Estimated by a model fitted to DFT

At the estimated HSE06 hybrid DFT level, a P–Zn defect pair (P_O–Zn_Al) in sapphire (alumina) (remark: shallow levels aren't counted) shows a transition level above valence band (+3/+2) of 1.59 eV.